Q: What does ML-DFT-HSE06 give for K vacancy in K2Na2BeP2 in C2/m (remark: further charges may be stable)?
A: The transition level above valence band (+1/0) is 0.15 eV.

Q: What does ML-r2SCAN+rVV10 give for the SnO2(110) (rutile type)–Ta(110) interface (remark: this method failed a lab check)?
A: The work of separation is 3.52 J/m².